ML-r²SCAN predicts that TaSm₄N₅ (space group C2/m, No. 12) has a permittivity at 633 nm (ε2) of 1.9.